{"formula": "amorphous Sr/Ti-doped Nb₂O₅ (14 cation % Sr and 5 cation % Ti)", "xc": "ML-r2SCAN", "remark": "a learned potential made the glass", "static dielectric constant": 22.3}
{"formula": "a-Zn-Sn-Si-W-O (cation ratio Zn:Sn:Si:W = 42:29:17:12)", "xc": "ML-r2SCAN", "remark": "a learned potential made the glass", "static dielectric constant": 12.1}